Neural-network predictions for materials that may not exist.

formula; space group; functional; remark; estimated ∂E_g/∂(ln V) [eV]
rhombohedral Ca₃GaRhO₆; R-3c, no. 167; ML-r²SCAN; -; -5.34
monoclinic Fe₂LaWSe₆; C2/m, no. 12; ML-r²SCAN+U; -; 1.18
KIn(SO4)2; P-1; ML-r²SCAN; -; -2.98
MgCdSe2; I-42d; ML-r²SCAN+rVV10; -; -3.42
NdSb2S4BrO16; P4/mmm; ML-r²SCAN; 4f levels left out; -1.42
orthorhombic BaNb₂O₄; Pbcm, no. 57; ML-r²SCAN; -; -2.26
wurtzite-stannite Cu₂CdSiS₄; -; ML-r²SCAN; -; -4.56
orthorhombic Sr₂CdP₂; Cmc2₁, no. 36; ML-r²SCAN; -; -2.62
InMoO6; C2/m; ML-r²SCAN+rVV10; -; 0.29
CaVO2; R-3m; ML-r²SCAN+U; -; 1.90
tetragonal PdSnS₄; P4/mmm, no. 123; ML-r²SCAN+rVV10; -; 3.64
orthorhombic K₂Mo₂O₇; Cmce, no. 64; ML-r²SCAN; -; 0.13
C10H8Br2CdI2N2; P21/c; ML-r²SCAN+rVV10; -; 0.29
monoclinic TiVO₄; Cm, no. 8; ML-r²SCAN+U; -; 2.80
La2GeRuO8; Fdd2; ML-r²SCAN; -; 0.33
monoclinic La₆Ti₂O₅S₈; P2₁/m, no. 11; ML-r²SCAN; -; 1.14
monoclinic K₄Tl₃MnO₈; C2/m, no. 12; ML-r²SCAN; -; -0.63
PbVO4; C2/m; ML-r²SCAN+U; -; 0.75
tetragonal EuBaAsF; P4/nmm, no. 129; ML-r²SCAN; -; 1.28
triclinic NiZrO₃; P1, no. 1; ML-r²SCAN+U; -; 1.64
orthorhombic Zn₂S₃; Pmn2₁, no. 31; ML-r²SCAN+rVV10; -; -0.14
monoclinic Li₂Ba₃Ag₂Sb₂S₁₀; C2/m, no. 12; ML-r²SCAN+rVV10; -; 2.33
cubic La₃Sc₉Ag₁₂Sb₁₆; I-43d, no. 220; ML-r²SCAN; -; 0.42